Compound & Theory & Remark & Schottky barrier Φ$_{n}$ [eV] \\
\hline
cubic Cu(110)/tetragonal CuAlS$_{2}$(101) stack & ML-r²SCAN+rVV10 with HSE06 band edges & this method failed a lab check & 1.8 \\
cubic PrCd(110)/GaSe(0001) [P6$_{3}$/mmc] stack & ML-r²SCAN+rVV10 with HSE06 band edges & this method failed a lab check; 4f levels left out & 0.7 \\